Estimates for ideal, clean interfaces

With surrogate r²SCAN+rVV10, we obtain for CuAl2-structured Mo2B (101) covered by Tl (0001) (remark: this method has passed no lab check, and failed one on pairs that react) a work of separation of 1.99 J/m2.
Calculations on a TbAs (100) (Fm-3m)/TaP (001) (I4_1md) stack with surrogate r²SCAN+rVV10 yield a work of separation of 2.59 J/m2.
Calculations on a SiTe2 (01-11) (P-3m1)/HfB2 (10-11) (P6/mmm) stack with surrogate r²SCAN+rVV10 yield a work of separation of 1.87 J/m2.
Calculations on P63/mmc AgAlO2(10-10) on Fm-3m PbS(110) with surrogate r²SCAN+rVV10 yield a work of separation of 0.61 J/m2.
With surrogate r²SCAN+rVV10, we obtain for a LaSn3 (111) (Pm-3m)/BaMoO3 (111) (Pm-3m) stack a work of separation of 2.07 J/m2.
With surrogate r²SCAN+rVV10, we obtain for a GaN (10-10) (P6_3mc)/K3Bi (0001) (P6_3/mmc) stack a work of separation of 1.17 J/m2.
Calculations on C-ended antiperovskite-structured Ti3AlC (111) covered by CoAl (110) with surrogate r²SCAN+rVV10 (remark: this method has passed no lab check, and failed one on pairs that react) yield a work of separation of 4.06 J/m2.
With surrogate r²SCAN+rVV10, we obtain for R-3m PtCoO2(01-12) on Cmcm CaSO4(100) (remark: this method failed a lab check: work of separation) a work of separation of 0.88 J/m2.
With surrogate r²SCAN+rVV10, we obtain for a Ti5Si4 (001) (P4_12_12)/SrCaGe (100) (Pnma) stack (remark: this method failed a lab check: work of separation) a work of separation of 1.69 J/m2.
Calculations on I41/amd Sn(100) on F-43m AlSb(111)B with surrogate r²SCAN+rVV10 (remark: this method failed a lab check: work of separation) yield a work of separation of 0.95 J/m2.
With surrogate r²SCAN+rVV10, we obtain for a NaF (100) (Fm-3m)/TaRuSb (110) (F-43m) stack a work of separation of 0.73 J/m2.
With surrogate r²SCAN+rVV10, we obtain for an AlP (100) (F-43m)/Bi2SiO5 (110) (Cmc2_1) stack a work of separation of 2.14 J/m2.
With surrogate r²SCAN+rVV10, we obtain for a Co2MnSi (110) (Fm-3m)/ZnCN2 (110) (I-42d) stack (remark: this method failed a lab check: work of separation) a work of separation of 0.87 J/m2.
Calculations on a Si3N4 (0001) (P6_3/m)/MgBe2N2 (0001) (P-3m1) stack with surrogate r²SCAN+rVV10 yield a work of separation of 1.91 J/m2.
With surrogate r²SCAN+rVV10, we obtain for a Na (100) (Im-3m)/Ni3Sn4 (100) (C2/m) stack a work of separation of 1.42 J/m2.
Calculations on a NbN (100) (Fm-3m)/InTe (111) (Fm-3m) stack with surrogate r²SCAN+rVV10 yield a work of separation of 1.06 J/m2.
Calculations on a ThN (100) (Fm-3m)/ZrC (100) (Fm-3m) stack with surrogate r²SCAN+rVV10 yield a work of separation of 1.87 J/m2.
With surrogate r²SCAN+rVV10, we obtain for a Ta2Ni (211) (I4/mcm)/TiC (100) (Fm-3m) stack a work of separation of 3.85 J/m2.
With surrogate r²SCAN+rVV10, we obtain for a Ca (111) (Fm-3m)/Ni2B (101) (I4/mcm) stack a work of separation of 2.9 J/m2.
Calculations on a Cu3Al (100) (Pmmn)/MgB2 (10-10) (P6/mmm) stack with surrogate r²SCAN+rVV10 yield a work of separation of 3.06 J/m2.
Calculations on a PtSn2 (111) (Fm-3m)/Bi2O2Te (101) (I4/mmm) stack with surrogate r²SCAN+rVV10 (remark: this method failed a lab check: work of separation) yield a work of separation of 0.51 J/m2.
Calculations on a Ni2In3 (10-10) (P-3m1)/BaCu2Se2 (100) (Pnma) stack with surrogate r²SCAN+rVV10 (remark: this method failed a lab check: work of separation) yield a work of separation of 2.01 J/m2.
Calculations on a Ni3Sn4 (001) (C2/m)/NbFeSb (100) (F-43m) stack with surrogate r²SCAN+rVV10 (remark: this method failed a lab check: work of separation) yield a work of separation of 2.48 J/m2.
With surrogate r²SCAN+rVV10, we obtain for a TiAl (110) (P4/mmm)/PdF4 (100) (Fdd2) stack (remark: this method failed a lab check: work of separation) a work of separation of 6.74 J/m2.
Calculations on a CsBr (110) (Pm-3m)/InVO4 (010) (Cmcm) stack with surrogate r²SCAN+rVV10 yield a work of separation of 0.49 J/m2.
Calculations on an Er (0001) (P6_3/mmc)/LuMg (110) (Pm-3m) stack with surrogate r²SCAN+rVV10 yield a work of separation of 2.19 J/m2.
With surrogate r²SCAN+rVV10, we obtain for a Cu (100) (Fm-3m)/TiSe2 (0001) (P-3m1) stack a work of separation of 1.36 J/m2.
With surrogate r²SCAN+rVV10, we obtain for I4/mcm W2B(001) on P4/nmm BaHI(001) (remark: this method failed a lab check: work of separation) a work of separation of 0.68 J/m2.
With surrogate r²SCAN+rVV10, we obtain for a PaAs2 (001) (P4/nmm)/ZnSe2 (100) (Pa-3) stack (remark: this method failed a lab check: work of separation) a work of separation of 0.78 J/m2.
Calculations on a FeAl6 (100) (Cmcm)/TiO2 (110) (P4_2/mnm) stack with surrogate r²SCAN+rVV10 (remark: this method failed a lab check: work of separation) yield a work of separation of 1.52 J/m2.
Calculations on P42/mnm MgF2(110) on R-3m BaSiF6(11-20) with surrogate r²SCAN+rVV10 yield a work of separation of 0.39 J/m2.
With surrogate r²SCAN+rVV10, we obtain for a MoTe2 (0001) (P6_3/mmc)/BaZrO3 (100) (Pm-3m) stack a work of separation of 0.48 J/m2.